Wherever a method is named below, the value is a machine-learned estimate of what it would give, not a calculation or measurement. Some random noise has been added.

Within ML-HSE06 hybrid DFT, the pair binding energy for neutral defects (isolated defects minus complex) for La on B's site next to interstitial Hf in cubic BAs (F-43m) comes to about 1.4 eV.
Going by ML-HSE06 hybrid DFT, the pair binding energy (energy released on pairing) for neutral pair from neutral constituents for an interstitial Fe atom complexed with F at the O position (Fe_i–F_O) in cuprite Cu2O should be about 1.7 eV.
ML-r²SCAN+rVV10 predicts the work of separation after relaxation for Ir(111) deposited over 5.5 oxygen atoms per square nanometre on Pd2Si(0001) (Fe2P structure) (remark: this method has passed no lab check, and failed one on pairs that react) to be 2.1 J/m².
Note on a gold interstitial paired with vanadium at the aluminum position in theta-Al2O3: binding energy (positive if they attract) (between neutral defects) with ML-HSE06 hybrid DFT is 3.17 eV.
Within the ML-r²SCAN+rVV10 approximation, the relaxed separation energy per unit area for SrO(001) (rock salt structure) covered first with 7.6 atoms/nm² of carbon and then with Au(111) (remark: this method failed a lab check: a work of adhesion's change between two substrates) takes the value 0.5 J/m².
Within the ML-r2SCAN meta-GGA approximation, the segregation energy (best interface site versus semiconductor bulk, negative values favour pile-up) for one silver atom in an interstitial position at the plane of contact between PtIn2 and Si(100) (remark: an idealized interface) takes the value about -2.1 eV.
The predicted binding energy (neutral defects, energy cost of separating the pair) for the copper interstitial next to yttrium substituting for silicon in zinc-blende Si0.5Ge0.5 (F-43m, an ordered alloy), using ML-HSE06 hybrid DFT, is 2.30 eV.
With the ML-HSE06 hybrid DFT functional, the pair binding energy (neutral defects, positive if bound) for In on Ge's site next to interstitial Cu in zinc-blende SiGe (F-43m, an ordered alloy) works out to about 1.0 eV.
System: beryllium on a host lattice site at the junction of LaGe and Si(110) (remark: an idealized interface); functional: ML-r2SCAN meta-GGA; segregation energy (best interface site versus semiconductor bulk, negative values favour pile-up): about -2.5 eV.
We consider a single N2Sb2V defect in diamond cubic Si (Fd-3m), for which the ML-HSE06 hybrid DFT total association energy (energy released when the vacancy and all dopants come together, all species neutral) is 8.2 eV.
Note on the defect in diamond cubic Si made by adding the zirconium interstitial to a single BV defect: neutral-interstitial binding energy with ML-HSE06 hybrid DFT is 4.3 eV.
The ML-r2SCAN meta-GGA result for the segregation energy per dopant atom of interstitial vanadium at the plane of contact between ZrMo2 and SiGe(100) (remark: an idealized interface) is about -2.16 eV.
Density functional theory with ML-r2SCAN meta-GGA puts the interface segregation energy (referenced to the dopant inside the semiconductor, negative if the best interface site attracts it) for an interface between ScCo (relaxed from COD 1523971) and Si(110) containing the tin-on-Si substitution (remark: an idealized interface) at about -0.1 eV.
For a system consisting of a single boron interstitial added to a cluster of three S substituted next to a vacancy in diamond cubic elemental silicon (Fd3̄m, #227) (remark: all defects neutral), the ML-HSE06 hybrid DFT interstitial trapping energy is 1.39 eV.
The table lists the ML-HSE06 hybrid DFT binding energy E<sub>b</sub> (neutral pair from neutral constituents, positive means attraction) for the Co–vacancy complex (Co<sub>i</sub>–V<sub>In</sub>) in bixbyite In<sub>2</sub>O<sub>3</sub> (Ia-3, No. 206) as 7.9 eV.
For cobalt at an interstitial site held at a vacancy decorated with three Se on adjacent substitutional sites in diamond cubic Si, the trap binding energy (last interstitial only, all species neutral, positive if trapped) at the ML-HSE06 hybrid DFT level of theory is 1.9 eV.
